README: all listed values are machine-learned estimates of what the stated method would give and should not be cited as calculations or measurements. Some random noise has been added.

Entry for Mo(110) on Mo2C(101) (ζ-Fe2N structure) with 0.92 ML of B trapped beneath the film (remark: this method has passed no lab check, and failed one on pairs that react): ML-predicted r2SCAN+rVV10 interfacial work of separation = 5.2 J/m².
Turning to Fe(110) in contact with Sn-ended 211 MAX-type Zr2SnC(0001) across an interface containing Mn impurities at 1.2e15 cm⁻² (remark: this method has passed no lab check, and failed one on pairs that react), the ML-predicted r2SCAN+rVV10 work of separation (relaxed separated slabs minus the joined interface, per unit area, with the impurity on its preferred side) amounts to 3.7 J/m².
At the ML-predicted r2SCAN+rVV10 level, the interfacial work of separation (both surfaces relaxed, impurity retained by the one that binds it more strongly) for an interface holding 6.0e14 Ti atoms per square centimetre between Cu3Au(111) and Co-ended CoSi(111) (FeSi structure) (remark: this method has passed no lab check, and failed one on pairs that react) is 3.1 J/m2.
According to ML-predicted r2SCAN, the interfacial work of separation for rock salt-type TiC(001) covered first with 8.3 atoms/nm² of S and then with W(110) (remark: not checked against measurements) equals 0.62 J/m².
ML-predicted r2SCAN+rVV10 predicts the relaxed work of separation (impurity left on the energetically preferred surface) for a film of Nb(110) on anti-CdI2-type Ta2C(0001) with O at 12.0 atoms per nm² at the interface (remark: this method has passed no lab check, and failed one on pairs that react) to be 2.4 J/m2.
Using ML-predicted r2SCAN, we find that the relaxed work of separation (impurity left on the energetically preferred surface) for the Rh(111)-on-lithium niobate-type LiNbO3(11-20) interface carrying B at an areal density of 2.4 nm^-2 (remark: not checked against measurements) is about 0.64 J/m².
Applied to an interface holding N at 3/4 monolayer coverage between Al(111) and SnO2(110) (rutile structure) (remark: this method failed a lab check: a work of adhesion's change between two substrates), ML-predicted r2SCAN+rVV10 gives the interfacial work of separation (both surfaces relaxed, impurity retained by the one that binds it more strongly) as 2.9 J/m².
The ML-predicted r2SCAN+rVV10 number for the relaxed interfacial work of separation of Bi(0001) on fluorite-type NiSi2(110) with Cl impurities at 7.3e14 cm⁻² trapped beneath the film (remark: this method has passed no lab check, and failed one on pairs that react) is about 0.4 J/m2.
ML-predicted r2SCAN+rVV10 work of separation for the Cu(111)/B-ended aluminium diboride-type HfB2(0001) stack with a sheet density of 3.9e14 S atoms per cm² between the layers (remark: this method has passed no lab check, and failed one on pairs that react): about 1.8 J/m².
The ML-predicted r2SCAN result for the work of adhesion (energy per area to part the interface into relaxed surfaces, leaving the impurity where the energy is lower) of Cu(111) bonded to Pd2Si(10-11) (Fe2P structure) with C at a dose of 1.2e15 cm^-2 in between (remark: not checked against measurements) is about 1.2 J/m2.
What does ML-predicted r2SCAN+rVV10 give for the interfacial work of separation (both surfaces relaxed, impurity retained by the one that binds it more strongly) of RuO2(101) (rutile structure) covered first with Mg at a coverage of 0.95 ML and then with Pd(001) (remark: this method has passed no lab check, and failed one on pairs that react)? 2.6 J/m².
For Nb2O5(111) (B-type pentoxide structure) coated with Nb(110), with 0.62 ML of C at the boundary (remark: this method failed a lab check: a work of adhesion's change between two substrates), the relaxed separation work (lower of the values for leaving the impurity on the film or on the substrate) at the ML-predicted r2SCAN+rVV10 level of theory is 1.92 J/m².
For reference, the ML-predicted r2SCAN+rVV10 interfacial work of separation for the Cd(0001)/YF3(010) (β-YF3 structure) stack with 6.0 O atoms per square nanometre between the layers (remark: this method failed a lab check: a work of adhesion's change between two substrates) is 0.6 J/m².
Note on Al(111) bonded to rock salt-type HfC(110) with 6.0e14 atoms/cm² of S in between (remark: this method has passed no lab check, and failed one on pairs that react): work of adhesion (energy per area to part the interface into relaxed surfaces, leaving the impurity where the energy is lower) with ML-predicted r2SCAN+rVV10 is 2.2 J/m2.
Within the ML-predicted r2SCAN approximation, the impurity-modified work of separation for the W(110)/B-ended CuAl2-type W2B(001) stack with S at an areal density of 4.9 nm^-2 between the layers (remark: not checked against measurements) takes the value 0.81 J/m2.
Entry for the Rh(001)/PdCoO2(01-12) (delafossite structure) stack with a sheet density of 4.6e14 C atoms per cm² between the layers (remark: this method has passed no lab check, and failed one on pairs that react): ML-predicted r2SCAN+rVV10 relaxed film-substrate work of separation = 2.1 J/m2.
ML-predicted r2SCAN+rVV10 relaxed work of adhesion for a layer of Sn(100) on a substrate of polar orthorhombic hafnia-type ZrO2(210) with 3/4 ML of B sandwiched between them (remark: this method failed a lab check: a work of adhesion's change between two substrates): about 0.6 J/m2.
The entry for the Pb(001)/Ti2N(111) (anti-rutile structure) interface with Mg at 13.5 atoms per nm² (remark: not checked against measurements) records the ML-predicted r2SCAN relaxed work of adhesion as 1.0 J/m².
